Ta2PRu2 (space group C2/m) by ML-r2SCAN → absorptive part of the interband relative permittivity at 5 eV 13.3